These calculated values have been blurred a little, so none is exact

approximate HSE06 run on InGaAs2, +2 state of Si on interstitial sites, ordered zinc-blende finished: long-range migration barrier (within the (0 0 1) plane) = 1.12 eV
approximate HSE06 run on rhombohedral LaAlO3, Ge(i) in the 0 charge state (remark: r2SCAN's barrier changed by -0.39 eV from the smaller supercell to the larger, so it may not be converged in the cell's size) finished: energy barrier for diffusion (excluding formation) (in all three dimensions) = 1.44 eV
approximate r2SCAN run on YF3 (Pnma), +5 state of P(i), orthorhombic (remark: 1 of the search's elastic bands or relaxations gave no result, which could hide a lower path) finished: migration barrier (along [0 1 0]) = 2.67 eV
approximate r2SCAN run on monoclinic HfO2, Ta in interstitial configuration in the +2 charge state, unpaired electrons: 1 finished: migration energy (along [1 0 1]) = 2.45 eV
approximate HSE06 run on ZnTe, In interstitial with charge +3, zinc-blende (remark: In r2SCAN a form with the displaced host atom further from the guest, or the host further rearranged, lies up to 0.9 eV below the lowest compact form) finished: kinetic barrier to long-range diffusion (in all three dimensions) = 1.3 eV
approximate HSE06 run on ZnSe, vacancy-mediated Sn_Zn (V_Zn partner), q = 0, zinc-blende finished: migration enthalpy (in all three dimensions) = 1.52 eV
approximate HSE06 run on GaP (F-43m), Ca migration by the interstitial mechanism, zinc-blende, charge +2 finished: diffusion barrier (in all three dimensions) = 2.01 eV
approximate r2SCAN run on SiC, -1 state of Cl on interstitial sites, 4H finished: migration barrier (within the (0 0 1) plane) = 1.08 eV
approximate r2SCAN run on LiTaO3, S on O moving with a neighbouring V_O carrying total charge +2, rhombohedral (remark: The lowest form's or the saddle's largest moves, in the smaller cell and then in HSE06, add up to over 0.8 Å, so HSE06's value is less sure) finished: migration energy (within the (0 0 1) plane) = 1.72 eV